Machine-learning estimates, not calculations

ML-predicted r2SCAN+rVV10 predicts that I41md NbAs(101) on Pnma TcP3(100) (remark: this method failed a lab check: work of separation) has an ideal work of separation of 2.24 J/m2.
ML-predicted r2SCAN+rVV10 gives P63/mmc Lu(10-11) on P6/mmm ScB2(0001) an ideal work of separation of 5.38 J/m2.
ML-predicted r2SCAN+rVV10 gives the fcc actinium(111)/L21 Co2FeAl(110) interface an ideal work of separation of 2.75 J/m2.
ML-predicted r2SCAN+rVV10 predicts that the tetragonal lithium hydroxide (001)/α-NdB3O6(10-1) interface has an ideal work of separation of 0.42 J/m2.
ML-predicted r2SCAN+rVV10 predicts that the orthorhombic rhodium(III) sulfide (001)/tetragonal manganese dioxide (110) interface has an ideal work of separation of 1.33 J/m2.
ML-predicted r2SCAN+rVV10 gives R-3m NaScO2(0001) on P63/mmc K3Bi(10-10) an ideal work of separation of 0.98 J/m2.
ML-predicted r2SCAN+rVV10 gives the tetragonal Zr5Te4(110)/orthorhombic lead bromide (101) interface (remark: this method failed a lab check: work of separation) an ideal work of separation of 0.55 J/m2.
ML-predicted r2SCAN+rVV10 gives the rhombohedral magnesium cyanamide (01-12)/orthorhombic barium bromide (001) interface an ideal work of separation of 0.45 J/m2.